Neural-network predictions (not first-principles results).

tetragonal Ca3Sc2F12 (space group P4/mbm) (temperature: 300 K) was studied in ML-r²SCAN, where its monoisotopic lattice thermal conductivity equals 2.20 W/(m K).